- TiNi on AlGaN2(000-1): ML-DFT-r2SCAN interfacial energy -0.76 J m⁻²
- YNi$_{3}$/SiGe(110): ML-DFT-r2SCAN interfacial energy -0.37 J m⁻²
- Nb$_{4}$N$_{5}$/GaAs(100): ML-DFT-r2SCAN interfacial energy 1.60 J m⁻²
- Zr3Ir on AlGaAs2(001): ML-DFT-r2SCAN interfacial energy -0.27 J m⁻²
- La$_{5}$Si$_{3}$/InGaP$_{2}$(001): ML-DFT-r2SCAN interfacial energy -1.62 J m⁻²
- TiC on AlSb(001): ML-DFT-r2SCAN interfacial energy 1.18 J m⁻²
- YGe/AlGaN$_{2}$(0001): ML-DFT-r2SCAN interfacial energy 0.97 J m⁻²
- RhGe on O-terminated diamond(110): ML-DFT-r2SCAN interfacial energy 1.26 J m⁻²
- Zr$_{5}$Pb$_{3}$/AlAs(001): ML-DFT-r2SCAN interfacial energy 0.09 J m⁻²
- NbNi3 on Ge(110): ML-DFT-r2SCAN interfacial energy 0.69 J m⁻²
- Sc on ZnTe(110): ML-DFT-r2SCAN interfacial energy -1.38 J m⁻²
- ZrZn/ZnO(000$\bar{1}$): ML-DFT-r2SCAN interfacial energy -2.68 J m⁻²
- NbPt$_{2}$/β-Ga$_{2}$O$_{3}$($\bar{2}$01): ML-DFT-r2SCAN interfacial energy 1.41 J m⁻²
- Ta2Si on GaN(000-1): ML-DFT-r2SCAN interfacial energy 1.60 J m⁻²
- AuZn on Ge(111): ML-DFT-r2SCAN interfacial energy 0.59 J m⁻²
- Ta$_{5}$Si$_{3}$/β-Ga$_{2}$O$_{3}$(001): ML-DFT-r2SCAN interfacial energy 1.15 J m⁻²
- Mg/InAlP$_{2}$(110): ML-DFT-r2SCAN interfacial energy -0.29 J m⁻²
- VIr$_{3}$/4H-SiC(0001): ML-DFT-r2SCAN interfacial energy 1.08 J m⁻²
- YAs/CdZnTe$_{2}$(001): ML-DFT-r2SCAN interfacial energy 0.14 J m⁻²
- CaBi2 on ZnS(001): ML-DFT-r2SCAN interfacial energy -0.79 J m⁻²
- TiCu$_{2}$Al/InAs(110): ML-DFT-r2SCAN interfacial energy 0.85 J m⁻²
- Mo2B on InGaP2(001): ML-DFT-r2SCAN interfacial energy 1.02 J m⁻²
- ZrPt$_{3}$/6H-SiC(000$\bar{1}$): ML-DFT-r2SCAN interfacial energy 1.21 J m⁻²
- NiB/diamond(111): ML-DFT-r2SCAN interfacial energy 3.20 J m⁻²
- ScRu/AlGaN$_{2}$(000$\bar{1}$): ML-DFT-r2SCAN interfacial energy 0.77 J m⁻²
- Rh/Ga$_{2}$AsSb(001): ML-DFT-r2SCAN interfacial energy -0.46 J m⁻²
- Sc$_{3}$RuC$_{4}$/Si(110): ML-DFT-r2SCAN interfacial energy 0.23 J m⁻²
- Pt$_{3}$Sn/6H-SiC(000$\bar{1}$): ML-DFT-r2SCAN interfacial energy 0.02 J m⁻²
- NiBi$_{2}$/ZnO(10$\bar{1}$0): ML-DFT-r2SCAN interfacial energy 0.87 J m⁻²
- Sc/Ga$_{2}$AsP(110): ML-DFT-r2SCAN interfacial energy -3.15 J m⁻²
- Zr$_{5}$Ge$_{3}$/InAs(110): ML-DFT-r2SCAN interfacial energy 0.10 J m⁻²
- YB2 on InP(110): ML-DFT-r2SCAN interfacial energy 0.24 J m⁻²